Estimates for ideal, clean interfaces

Pm-3m VTc(111) on P42/nmc ZrO2(100) by ML-predicted r²SCAN+rVV10 (remark: this method failed a lab check: work of separation) => work of separation 2.54 J m⁻²
Ti₉Se₂(010) [Pbam] deposited on V₃Ge(100) [Pm-3n] by ML-predicted r²SCAN+rVV10 => work of separation 3.04 J m⁻²